Crystal, Functional, Remark, Estimated Tauc gap [eV]
amorphous Ga9Ge30Se61, ML-r2SCAN with HSE06's shift, a learned potential made the glass; this method failed a lab check, 1.4
amorphous Mo81Al19 oxide, ML-r2SCAN with HSE06's shift, a learned potential made the glass; this method failed a lab check, 4.0
amorphous 63.9Ta2O5·19.7ZrO2·16.4GeO2, ML-r2SCAN with HSE06's shift, a learned potential made the glass; this method failed a lab check, 4.7
amorphous 90.1ZrO2·9.9Al2O3, ML-r2SCAN with HSE06's shift, a learned potential made the glass; this method failed a lab check, 5.2
amorphous Te0.82Lu0.18O0.801N0.739, ML-r2SCAN with HSE06's shift, a learned potential made the glass; this method failed a lab check, 2.7
amorphous Hf0.62Si0.28Al0.1O0.895N0.703, ML-r2SCAN with HSE06's shift, a learned potential made the glass; this method failed a lab check, 3.8
amorphous Co77Hf23 oxide, ML-r2SCAN with HSE06's shift, a learned potential made the glass; this method failed a lab check, 3.9
amorphous 54.2B2O3·15.3Al2O3·30.5ZnO, ML-r2SCAN with HSE06's shift, a learned potential made the glass; this method failed a lab check, 5.8